# Surrogate-model predictions for materials that may not exist (not simulated directly)

When ScMoSbO6 (space group Cmmm) is calculated with ML-r²SCAN+rVV10, the magnetisation μ0M is 0.002 T. When Mg6ThSc2 (space group P-62m) is calculated with ML-DFT (r2SCAN), the ρ × λ (worst axis) is 31.0 ×10⁻¹⁶ Ω m².